Predictions of a model fitted to DFT for possibly hypothetical materials (not calculations):

With ML-r2SCAN meta-GGA, we obtain for Cd2ZnO3 (cadmium zinc oxide) (space group Cmc2_1, #36) a static dielectric constant ε0 of 12.

Calculations on LaCuS2 (lanthanum copper sulfide) (space group P2_1/c, #14) with ML-r2SCAN+U+rVV10 and HSE06 yield a static dielectric constant ε0 of 17.